Values estimated by a neural network for possibly hypothetical materials

Task: estimate the ML-r2SCAN with HSE06 band edges result for the point defect Sb_Ge in chalcopyrite BeGeP2 (optimal growth conditions for forming the defect) (remark: further charges may be stable).
Answer: formation energy (EF = Eg/2) 1.13 eV

Q: What does ML-r2SCAN with HSE06 band edges give for the point defect Ni_Zn in Zn3BeSe4 (space group #215) (optimal growth conditions for forming the defect) (remark: further charges may be stable)?
A: The formation energy (EF = Eg/2) is 0.48 eV.

Q: What does an ML model of the study of adsorption in HSE06 (starting from r2SCAN's structures) give for the (100) surface of La3TiN4 (space group Pm-3m)?
A: The HSE06 ΔE_ads(N) is -0.23 eV.

Task: estimate the ML-r²SCAN result for Ag4MnF7 (space group #12).
Answer: estimated band-gap energy 0.80 eV

Q: What does ML-r2SCAN+rVV10 give for KIn30MoTe8Se24 (space group #8)?
A: The bulk elastic modulus is 26.5 GPa.

Q: What does ML-HSE06 with spin–orbit coupling give for the junction between Si1−xGex (x = 0.875) and Ge1−xSnx (x = 0.03125), strained to Si0.25Ge0.75 (001) (remark: this method failed a lab check)?
A: The barrier height for electrons going from Si0.125Ge0.875 to Ge0.96875Sn0.03125 is -0.07 eV.

Task: estimate the ML-r²SCAN result for CaBe2Ge2-type SrPt2As2.
Answer: intraband plasma frequency 4.22 eV

Q: What does ML-r2SCAN+U+rVV10 give for the (010) surface of columbite-type ZrTi2O6?
A: The ionization energy is 7.97 eV.

Task: estimate the ML-r2SCAN+rVV10 result for Hf7Co4SnSb8Ir4 (space group #8).
Answer: average LTC at 300 K excluding isotope scattering, from r2SCAN Boltzmann transport calculations 7.9 W m-1 K-1

Q: What does ML-r2SCAN+U give for Te2(CO4)3 (space group #148)?
A: The E_f is -1.18 eV/atom.

Q: What does ML-r2SCAN on a learned potential's paths give for diffusion of interstitial Nb in Hf5Zr4Nb12Pb3C16 (space group #59) (path: the easiest)?
A: The migration barrier is 1.76 eV.

Q: What does ML-r²SCAN give for BaMg4Zn3Se8 (space group #2)?
A: The electronic contribution to the dielectric constant from r2SCAN is 5.38.

Q: What does ML-r2SCAN+rVV10 with HSE06 band edges give for the AuAl2(111)–single-layer BiOCl interface (remark: this method failed a lab check)?
A: The Schottky barrier to the conduction band is -0.37 eV.

Task: estimate the ML-r2SCAN with HSE06 band edges result for Ag3Sb on InGaP2(001) (remark: this method failed a lab check).
Answer: Schottky barrier to the conduction band 1.03 eV

Q: What does an ML model of the study of adsorption in HSE06+D4 (starting from r2SCAN's structures) give for the (001) surface of SnZrO4 (space group #15)?
A: The HSE06+D4 adsorption energy of hydrogen is -0.39 eV.

Q: What does ML-r2SCAN+rVV10 give for BiOI (2L) (remark: this method failed a lab check)?
A: The work of adhesion (Wad) is 0.270 J m-2.